# Estimates from a network trained on simulations for possibly hypothetical materials (not first-principles results)

With ML-DFT-HSE06, we obtain for cobalt incorporated on the magnesium sublattice in Mg6Se5S (C2/m) (remark: further charges may be stable) a (0/+) charge transition level above the VBM of 0.1 eV.